Estimates from a network trained on simulations for materials that may not exist.

Task: estimate the ML-r2SCAN+rVV10 with HSE06 band edges result for Ru(0001) in contact with SrO-terminated SrTiO3(001).
Answer: electron barrier 1.31 eV

Q: What does ML-DFT-r2SCAN give for the (0001) surface of CrAsO3 (chromium(III) arsenite) in R-3, no. 148?
A: The ionization energy is 5.41 eV.

Q: What does ML-DFT-r2SCAN give for the (010) surface of Sr4Mn3O10 in P-1?
A: The ionization energy is 3.99 eV.

Q: What does ML-r2SCAN+rVV10 with HSE06 band edges give for the cubic ZrO2(111)/rhombohedral RbDyO2(0001) interface (remark: 4f levels left out)?
A: The valence offset (film less substrate) is -4.00 eV.